| Crystal | Space group | System | Theory | Remark | Formation energy with Fermi level in mid gap [eV] |
|---|---|---|---|---|---|
| Sr4Ca3H8C14O11 | Immm, orthorhombic | V(Sr) defect, in the growth regime where the defect forms most readily | ML-r2SCAN with HSE06 band edges | further charges may be stable | 2.8 |
| Na2Nb4O11 | R-3c, rhombohedral | Nb(i) defect, in the growth regime where the defect forms most readily | ML-r2SCAN with HSE06 band edges | further charges may be stable | -2.7 |